Estimated by a model fitted to DFT

Task: estimate the estimated r2SCAN+rVV10 result for ErAs(100) with a ScSi(001) overlayer.
Answer: work of separation 1.31 J/m²

Q: What does estimated r2SCAN+rVV10 give for NiSi(111) with a Cr2AlC(0001) overlayer?
A: The work of separation is 4.92 J/m².

Task: estimate the estimated r2SCAN+rVV10 result for CoGe(100) with an Yb(111) overlayer.
Answer: work of separation 2.54 J/m²

Q: What does estimated r2SCAN+rVV10 give for GaAsO4(01-12) with a V3Sn(100) overlayer (remark: this method failed a lab check: work of separation)?
A: The work of separation is 2.03 J/m².

Task: estimate the estimated r2SCAN+rVV10 result for Fm-3m LaSb(100) on Fd-3m Bi2Ru2O7(100).
Answer: work of separation 1.71 J/m²

Task: estimate the estimated r2SCAN+rVV10 result for Ni(111) on top of ζ-Fe2N-type V2C(110) (remark: this method has passed no lab check, and failed one on pairs that react).
Answer: work of separation 4.24 J/m²

Task: estimate the estimated r2SCAN+rVV10 result for trigonal GeO2(10-10) with a Sr(0001) overlayer (remark: this method failed a lab check: work of separation).
Answer: work of separation 3.83 J/m²

Q: What does estimated r2SCAN+rVV10 give for P63/mmc CuS(0001) on Fm-3m Mg2Sn(111) (remark: this method failed a lab check: work of separation)?
A: The work of separation is 1.25 J/m².